Compound & Symmetry & System & Method & Remark & Result \\
\hline
a-Ga0.17Ge0.11Se0.72 & - & - & ML-HSE06 & a learned potential made the glass & predicted energy gap excluding band tails 2.06 eV \\
In2CuNb7 & P4/mmm, tetragonal & - & ML-r2SCAN & - & bulk modulus B 147 GPa \\
manganese tetrafluoride(213) & I4/mmm, tetragonal & - & ML-r2SCAN+rVV10 & - & E_vac − E_VBM 9.70 eV \\
V3Ca14Li7N2 & Fd-3m, cubic & - & ML-r2SCAN & - & plasma frequency ωp 1.57 eV \\
TlInO2 & R-3m & Mn on In's site & an ML model of the study of a defect (r2SCAN, against HSE06's band edges) & further charges may be stable & defect formation energy for a midgap Fermi level, minimized over the allowed atomic chemical potentials 0.44 eV \\
a-W0.55Al0.38Ti0.07O2.36 & - & - & ML-r2SCAN with HSE06's shift & a learned potential made the glass; this method failed a lab check & predicted E_Tauc 4.24 eV \\
ZnRuCoSc & F-43m, cubic & - & ML-r2SCAN & - & formation energy per atom -0.18 eV atom⁻¹ \\
GaAs/In0.25Al0.75As0.25P0.75 on GaAs(110) & - & - & ML-HSE06 + SOC & this method failed a lab check & conduction-band edge of In0.25Al0.75As0.25P0.75 above that of GaAs 0.05 eV \\
amorphous Hf54Zr21La16Fe9 oxide & - & - & ML-r2SCAN & a learned potential made the glass & static relative permittivity 21.1 \\
Sn2GeO6 & P21/c & - & ML-DD-RSH-CAM with spin-orbit coupling & - & predicted band gap 4.47 eV \\
bilayer ZrNI & - & - & ML-r2SCAN+rVV10 & this method failed a lab check & work of separation 0.261 J/m^2 \\
molybdenum ferrite & I41/a, tetragonal & - & ML-r2SCAN+U & - & effective hole mass 6.8 m_e \\
FeIn4CrF11 & C2/c, monoclinic & - & ML-HSE06 & - & predicted band gap 2.14 eV \\
Ti3AsN(001) & Cmcm, orthorhombic & - & ML-r2SCAN+rVV10 & - & electron work function 3.69 eV \\
YRh6V & R3, rhombohedral & - & ML-r2SCAN & - & plasma frequency ωp 3.95 eV \\
TaZnLaSrO6(100) & P21, monoclinic & from the bulk band edges & ML-HSE06 & - & E_vac − E_VBM 7.13 eV \\